Estimates, from a fitted model

# ML-estimated elastic stiffness constant C11 [GPa]; ML-estimated volume per atom V₀ [Å³/atom]; ML-estimated total thermal conductivity [W/(m K)]; ML-estimated highest phonon frequency ω_max [cm⁻¹]; ML-estimated bulk modulus [GPa]
AlAsSe4: 34.1 27.1 1.68 370 19.0
Pt3Ni2 (I4/mmm): 329 13.55 73 230 243
Yb0.85Y0.15: 28.2 40.1 1.29 130 18.0
HgP2: 97 22.2 2.01 470 54
Cr2K3LiO8: 52 15.73 1.76 960 29.5
CsErO2: 173 18.17 2.08 480 88
Zn10.51Ni2.49: 173 13.78 56 260 103
Ga1.04Rh2.96: 271 13.85 19.4 250 222
Li0.14Co0.86O (Fm-3m): 270 9.40 5.3 550 169
B9Ru22: 443 11.43 13.3 630 315
Rb2SnF6: 47.0 16.94 2.34 560 23.5
ScI3 (R-3): 29.9 38.2 1.23 250 14.0
TmLa14Ni2Rh6: 64 27.5 0.66 180 49.5
Zr0.3Nb0.7N0.91: 546 11.14 27.3 610 279
Ti(WO4)2: 151 16.56 3.70 1000 79
Li15VNi2O12: 162 8.78 3.69 740 93